# Approximate values from a learned model for known or invented materials

formula & method & remark & density [g/cm³] \\
\hline
glassy Se-As-La (23 at.% As and 13 at.% La, balance Se) & ML-r2SCAN+rVV10 & a learned potential made the glass & 4.9 \\
glassy Si-Te-In-Ge (25 at.% Te, 13 at.% In and 9 at.% Ge, balance Si) & ML-r2SCAN+rVV10 & a learned potential made the glass & 4.4 \\
glassy LaScHfON (20.6 at.% La, 10.7 at.% Sc, 8.3 at.% Hf, 53.7 at.% O and 6.6 at.% N) & ML-r2SCAN+rVV10 & a learned potential made the glass & 6.4 \\
glassy lead silicon oxide (Pb₀.₇₄Si₀.₂₆O₁.₂₆) & ML-r2SCAN+rVV10 & a learned potential made the glass & 7.1 \\
glassy Se-Te-Ge (33 at.% Te and 32 at.% Ge, balance Se) & ML-r2SCAN+rVV10 & a learned potential made the glass & 4.8 \\
glassy silicon lanthanum magnesium potassium oxide (Si₀.₅₆La₀.₁₇Mg₀.₁₅K₀.₁₂O₁.₅₈₅) & ML-r2SCAN+rVV10 & a learned potential made the glass & 3.3 \\
a-Ni-B-P (25 at.% B and 8 at.% P, balance Ni) & ML-r2SCAN & a learned potential made the glass & 7.8 \\
glassy lutetium silicon aluminum oxide (Lu₀.₄₂Si₀.₃₆Al₀.₂₂O₁.₆₈) & ML-r2SCAN+rVV10 & a learned potential made the glass & 5.5 \\